Surrogate-model predictions

According to ML-estimated DFT-HSE06, the complex formed by Fe in an interstitial position and a vacant O site in bixbyite scandium oxide (remark: shallow levels aren't counted) has a transition level below conduction band (0/-1) of 0.47 eV. At the ML-estimated DFT-HSE06 level, Se on Si's site next to interstitial Fe in diamond cubic Si [Fd-3m] (remark: shallow levels aren't counted) shows a transition level below conduction band (+1/0) of 0.38 eV. According to ML-DFT-HSE06, the complex formed by Cu in an interstitial position and Ag incorporated on the C sublattice in 3C-silicon carbide [F-43m] (remark: shallow levels aren't counted) has a transition level below conduction band (+1/0) of 1.39 eV. According to ML-predicted DFT-HSE06, the complex formed by Ba incorporated on the Hf sublattice and B incorporated on the Hf sublattice in monoclinic hafnium oxide (remark: shallow levels aren't counted) has a transition level below conduction band (0/-1) of 4.79 eV.